## Nb5Sn13 (Cmmm)
ML-DFT-r2SCAN results
longitudinal sound speed: 4.60 km/s

## Ca<sub>3</sub>La<sub>3</sub>Sc<sub>2</sub>Ga<sub>6</sub> (C2/m, #12)
ML-DFT-r2SCAN results
longitudinal sound speed: 4.15 km/s